Source of all values: a machine-learned model estimating the named method's output, not calculations or measurements. Some random noise has been added.

With ML-predicted r2SCAN+rVV10, the work of separation after relaxation for the NiAl(110)/Ni2B(112) (CuAl2 structure) interface with 3.5e14 atoms/cm² of N (remark: this method has passed no lab check, and failed one on pairs that react) is 3.05 J/m2.
System: an interface holding F at 12.5 atoms per nm² between Pt(111) and TiSi-ended Mn5Si3-type Ti5Si3(0001) (remark: this method has passed no lab check, and failed one on pairs that react); functional: ML-predicted r2SCAN+rVV10; separation energy per unit area (after relaxation, impurity kept on the side that minimizes the energy): 0.4 J/m².
Using ML-predicted r2SCAN+rVV10, we find that the work of adhesion (energy per area to part the interface into relaxed surfaces, leaving the impurity where the energy is lower) for δ-MoN-type MoN(0001) coated with Sn(100), with 1.08 ML of H at the boundary (remark: this method has passed no lab check, and failed one on pairs that react) is 0.7 J/m2.
The value we adopt for the ML-predicted r2SCAN+rVV10 relaxed separation work (lower of the values for leaving the impurity on the film or on the substrate) of Sb(0001) in contact with B-ended ScB2(11-21) (aluminium diboride structure) across an interface containing 1.2e15 atoms/cm² of B (remark: this method has passed no lab check, and failed one on pairs that react) is 0.43 J/m².
Method: ML-predicted r2SCAN; property: work of separation; structure: the TiAl(101)-on-La2SiO5(-101) (X1 oxyorthosilicate structure) interface carrying an amount of O equivalent to 0.90 ML (remark: not checked against measurements); value: 0.90 J/m².
